# Estimates from a network trained on simulations for materials that may not exist

At the ML-HSE06+SOC level, GaAs0.625Sb0.375/In0.5Al0.125Ga0.375As on GaAs0.625Sb0.375(001) (remark: this method failed a lab check) shows a conduction band step from the first layer to the second layer of -0.27 eV.
At the ML-HSE06+SOC level, the interface of GaAs<sub>0.5</sub>Sb<sub>0.5</sub> with InAs on a (001) InP substrate (remark: this method failed a lab check) shows a conduction band step from the first layer to the second layer of -0.64 eV.
According to ML-HSE06+SOC, InP/In0.3125Al0.6875As0.9375P0.0625 on InP0.6875Sb0.3125(001) (remark: this method failed a lab check) has a conduction band step from the first layer to the second layer of 0.45 eV.
At the ML-HSE06+SOC level, the interface of Zn<sub>0.4375</sub>Mg<sub>0.5625</sub>Te with Zn<sub>0.3125</sub>Mg<sub>0.6875</sub>Te on a (001) MgS<sub>0.3125</sub>Te<sub>0.6875</sub> substrate (remark: this method failed a lab check) shows a conduction band step from the first layer to the second layer of 0.00 eV.
According to ML-HSE06+SOC, In0.1875Ga0.8125N/In0.125Al0.5625Ga0.3125N on GaN(0001) (remark: this method failed a lab check) has a conduction band step from the first layer to the second layer of 0.79 eV.
At the ML-HSE06+SOC level, the interface of Al<sub>0.25</sub>Ga<sub>0.75</sub>As with In<sub>0.8125</sub>Al<sub>0.1875</sub>As on a (001) InP substrate (remark: this method failed a lab check) shows a conduction band step from the first layer to the second layer of -0.33 eV.
At the ML-HSE06+SOC level, the interface of GaN with In<sub>0.0625</sub>Al<sub>0.9375</sub>N on a (10−10) ZnO substrate (remark: this method failed a lab check) shows a conduction band step from the first layer to the second layer of 0.82 eV.
According to ML-HSE06+SOC, In0.8125Ga0.1875As/GaAs0.9375Sb0.0625 on GaAs(001) (remark: this method failed a lab check) has a conduction band step from the first layer to the second layer of 0.50 eV.
At the ML-HSE06+SOC level, the interface of Al<sub>0.5</sub>Ga<sub>0.5</sub>As<sub>0.5625</sub>P<sub>0.4375</sub> with In<sub>0.5</sub>Al<sub>0.5</sub>P on a (110) GaAs substrate (remark: this method failed a lab check) shows a conduction band step from the first layer to the second layer of -0.12 eV.
At the ML-HSE06+SOC level, the interface of Al<sub>0.8125</sub>Ga<sub>0.1875</sub>As<sub>0.875</sub>P<sub>0.125</sub> with InAs<sub>0.375</sub>P<sub>0.625</sub> on a (110) GaSb substrate (remark: this method failed a lab check) shows a conduction band step from the first layer to the second layer of -0.47 eV.
At the ML-HSE06+SOC level, the interface of In<sub>0.125</sub>Al<sub>0.375</sub>Ga<sub>0.5</sub>N with Al<sub>0.5625</sub>Ga<sub>0.4375</sub>N on a (10−10) GaN substrate (remark: this method failed a lab check) shows a conduction band step from the first layer to the second layer of 0.53 eV.
At the ML-HSE06+SOC level, the interface of GaAs<sub>0.4375</sub>Sb<sub>0.5625</sub> with GaAs on a (110) AlAs<sub>0.875</sub>Sb<sub>0.125</sub> substrate (remark: this method failed a lab check) shows a conduction band step from the first layer to the second layer of -0.26 eV.
At the ML-HSE06+SOC level, the interface of Zn<sub>0.4375</sub>Cd<sub>0.5625</sub>Se with MgS on a (001) Zn<sub>0.5</sub>Cd<sub>0.5</sub>Se substrate (remark: this method failed a lab check) shows a conduction band step from the first layer to the second layer of 1.20 eV.
At the ML-HSE06+SOC level, the interface of In<sub>0.1875</sub>Al<sub>0.8125</sub>As<sub>0.4375</sub>Sb<sub>0.5625</sub> with InAs on a (110) InP substrate (remark: this method failed a lab check) shows a conduction band step from the first layer to the second layer of -0.95 eV.
According to ML-HSE06+SOC, the interface of Hg<sub>0.125</sub>Mg<sub>0.875</sub>S<sub>0.9375</sub>Se<sub>0.0625</sub> with GaP on a (110) ZnSe substrate (remark: this method failed a lab check) has a conduction band step from the first layer to the second layer of 0.10 eV.
According to ML-HSE06+SOC, the interface of Hg<sub>0.625</sub>Cd<sub>0.375</sub>S<sub>0.3125</sub>Se<sub>0.6875</sub> with In<sub>0.125</sub>Ga<sub>0.875</sub>As<sub>0.1875</sub>Sb<sub>0.8125</sub> on a (001) InSb substrate (remark: this method failed a lab check) has a conduction band step from the first layer to the second layer of 0.57 eV.
At the ML-HSE06+SOC level, Zn0.75Mg0.25Se0.25Te0.75/Cd0.9375Mg0.0625Se on GaSb(110) (remark: this method failed a lab check) shows a conduction band step from the first layer to the second layer of -1.00 eV.
According to ML-HSE06+SOC, the interface of In<sub>0.8125</sub>Ga<sub>0.1875</sub>As with Al<sub>0.25</sub>Ga<sub>0.75</sub>As<sub>0.1875</sub>Sb<sub>0.8125</sub> on a (001) In<sub>0.75</sub>Al<sub>0.25</sub>As substrate (remark: this method failed a lab check) has a conduction band step from the first layer to the second layer of 0.98 eV.
According to ML-HSE06+SOC, the interface of In<sub>0.3125</sub>Ga<sub>0.6875</sub>As with In<sub>0.5625</sub>Al<sub>0.4375</sub>As on a (001) GaAs<sub>0.8125</sub>P<sub>0.1875</sub> substrate (remark: this method failed a lab check) has a conduction band step from the first layer to the second layer of 0.28 eV.
According to ML-HSE06+SOC, the interface of In<sub>0.5625</sub>Al<sub>0.4375</sub>As<sub>0.4375</sub>P<sub>0.5625</sub> with In<sub>0.25</sub>Al<sub>0.75</sub>P<sub>0.4375</sub>Sb<sub>0.5625</sub> on a (001) In<sub>0.25</sub>Al<sub>0.75</sub>As substrate (remark: this method failed a lab check) has a conduction band step from the first layer to the second layer of 0.00 eV.
According to ML-HSE06+SOC, the interface of GaAs<sub>0.375</sub>Sb<sub>0.625</sub> with Al<sub>0.5625</sub>Ga<sub>0.4375</sub>Sb on a (001) InAs substrate (remark: this method failed a lab check) has a conduction band step from the first layer to the second layer of 0.76 eV.
At the ML-HSE06+SOC level, the interface of Si<sub>0.59375</sub>Ge<sub>0.40625</sub> with Si<sub>0.9375</sub>Sn<sub>0.0625</sub> on a (001) Si substrate (remark: this method failed a lab check) shows a conduction band step from the first layer to the second layer of -0.16 eV.
At the ML-HSE06+SOC level, the interface of CdSe with In<sub>0.3125</sub>Al<sub>0.6875</sub>As on a (001) GaSb substrate (remark: this method failed a lab check) shows a conduction band step from the first layer to the second layer of 0.69 eV.
According to ML-HSE06+SOC, the interface of In<sub>0.5625</sub>Al<sub>0.4375</sub>As<sub>0.4375</sub>P<sub>0.5625</sub> with AlSb on a (001) GaSb substrate (remark: this method failed a lab check) has a conduction band step from the first layer to the second layer of 0.70 eV.